Surrogate-model predictions

| compound | symmetry | system | theory | remark | result |
|---|---|---|---|---|---|
| bixbyite Y2O3 | - | oxygen interstitial beside substitutional antimony on the yttrium sublattice | estimated HSE06 | - | fixed-charge binding energy (q = +3) -0.49 eV |
| HfZrO4 | Pc | Ba on Hf's site next to interstitial Cu, an ordered alloy | ML-HSE06 | shallow levels aren't counted | transition level below conduction band (0/-1) 2.97 eV |
| 4H-SiC | - | Bi at a site normally held by Si and Zn on the C sublattice side by side | ML-estimated HSE06 | - | binding energy (positive if they attract) (Fermi level at mid-gap) 1.42 eV |
| monoclinic ZrO2 | P21/c | Sn on Zr's site next to Ti on Zr's site | surrogate HSE06 | shallow levels aren't counted | -1/-3 level, VBM-referenced 4.29 eV |
| polar orthorhombic HfO2 | Pca21 | complex of an extra, interstitial F atom and a Li interstitial | ML-predicted HSE06 | - | binding energy of the complex formed via F_i(-1) + Li_i(-1) → F_i–Li_i(-2) 0.35 eV |
| ceria (CeO2) | - | F on O's site next to Ti on Ce's site | estimated HSE06 | - | binding energy of the pair in charge state 0 0.42 eV |
| zinc-blende ZnTe | - | Zr interstitial carrying total charge +4 | ML-estimated r2SCAN | - | hopping barrier for long-range diffusion 1.74 eV |
| TiO2 | - | Zr_int(+2), anatase | ML-estimated r2SCAN | - | migration barrier 1.36 eV |
| HfSiO4 | I41/amd | C_i interstitial beside Si at a Hf site | ML-estimated HSE06 | shallow levels aren't counted | E(+1/0) − E_VBM 3.52 eV |
| alpha-Al2O3 | R-3c | Ba on Al's site next to C on O's site | ML-estimated HSE06 | - | stabilization energy of the pair in Ba_Al(-1) + C_O(+2) → Ba_Al–C_O(+1) 3.6 eV |
| antiferrodistortive SrTiO3 | - | complex of aluminum in place of one titanium atom and antimony substituting for strontium | surrogate HSE06 | - | binding energy (positive if they attract) (between neutral defects) 2.99 eV |
| rutile GeO2 | - | nearest-neighbour pair of Ni at an interstitial site and the Sc_Ge substitutional defect | estimated HSE06 | shallow levels aren't counted | thermodynamic charge transition level (+1/0) from the valence band 2.33 eV |